Surrogate-model predictions

We ran ML-predicted hybrid DFT (HSE06) on a complex of a Li-for-In substitution and a Ga-for-In substitution in bixbyite In2O3 (remark: shallow levels aren't counted) and found that its (2-/-) thermodynamic transition level below the conduction band edge is 1.17 eV.
When a complex of a Ge-for-Ga substitution and an As-on-Ga antisite in cubic GaAs is calculated with ML-hybrid DFT (HSE06), the binding energy (Fermi energy at the valence band edge, positive = bound) is -0.57 eV.
When migration of the Na interstitial in monoclinic ZrO2 (1+ charge state) is calculated with ML-estimated DFT (r2SCAN), the migration barrier is 2.35 eV.
When V_Al-mediated Cu_Al diffusion in θ-Al2O3 (4- charge state) is calculated with surrogate hybrid DFT (HSE06), the migration barrier is 2.42 eV.
We ran surrogate hybrid DFT (HSE06) on a complex of an O substitutional and a Be substitutional in diamond-cubic Ge [Fd-3m, No. 227] and found that its binding energy ((Be_Ge-O_Ge)^0 formed from Be_Ge^2- + O_Ge^2+, positive = bound) is 1.64 eV.
We ran ML-predicted hybrid DFT (HSE06) on a complex of interstitial Mn and a Fe-for-Hf substitution in monoclinic HfO2 [P21/c, No. 14] and found that its binding energy ((Fe_Hf-Mn_i)^2+ formed from Fe_Hf^- + Mn_i^3+, positive = bound) is 1.66 eV.
We ran surrogate DFT (r2SCAN) on migration of the As interstitial in 4H-SiC (1- charge state) and found that its migration barrier is 1.69 eV.
When a complex of interstitial K and interstitial H in copper oxide Cu2O [Pn-3m, No. 224] is calculated with ML-estimated hybrid DFT (HSE06) (remark: shallow levels aren't counted), the (+/2+) thermodynamic transition level below the conduction band edge is 1.74 eV.